Estimated by a model fitted to DFT

α-Al₂O₃, magnesium-for-aluminum substitution next to a lutetium-for-aluminum substitution (Mg_Al–Lu_Al) by ML-estimated HSE06 → binding energy (positive if they attract) (Lu_Al(0) + Mg_Al(-1) → Lu_Al–Mg_Al(-1)) 0.03 eV